Calculated results with some random noise added

monoclinic HfO2, complex of substitutional Y on the Hf site and Ca on the Hf sublattice at nearest-neighbour separation by approximate HSE06 (remark: the host may rearrange around Ca_Hf–Y_Hf(-1)) -> -1/-3 level relative to the VBM 2.02 eV